Properties predicted by machine learning for materials that may not exist (not first-principles results)

Crystal	Theory	Remark	Density (d) [g/cm3]
non-crystalline Hf24Te9.3O66.7	ML-r2SCAN+rVV10	a learned potential made the glass	8.00
amorphous Co78B11Ge11	ML-DFT (r2SCAN)	a learned potential made the glass	8.57